ML estimates for known or invented materials (not calculations):

Calculations on K3RbBi4Se4Cl8O16 [P212121] with ML-HSE06 yield an optical permittivity ε_opt of 3.13. With ML-HSE06, we obtain for H2Ba(SeO4)2 [C2/c] an optical permittivity ε_opt of 2.53. With ML-HSE06, on the structure from r²SCAN+U, we obtain for HfZr2Nb6O15 [Pbca] an optical permittivity ε_opt of 7.34. With ML-HSE06, we obtain for Sr2Bi2O5 [Pc] an optical permittivity ε_opt of 4.11. With ML-HSE06, we obtain for Ag2TeSeS2 [Cc] an optical permittivity ε_opt of 8.5. With ML-r2SCAN, we obtain for Ac3Sb5O12 [I-43m] an optical permittivity ε_opt of 4.30. Calculations on BaLu2O4 [Cmcm] with ML-PBE0 yield an optical permittivity ε_opt of 3.81. With ML-r2SCAN, we obtain for BeTi2Co2O8 [I41/acd] an ε_elec from r2SCAN of 6.47. With ML-r2SCAN, we obtain for CsNb3O8 [Cmcm] an ε_elec from r2SCAN of 3.84. With ML-HSE06, we obtain for Na2Fe(MoO4)F3 [P21/m] an optical permittivity ε_opt of 3.16. Calculations on PtSnS4 [C2/m] with ML-r²SCAN and r²SCAN+rVV10 yield an optical permittivity ε_opt of 9.2. Calculations on Rb6Sr4TaSbO12 [F222] with ML-r2SCAN yield an ε_elec from r2SCAN of 3.26.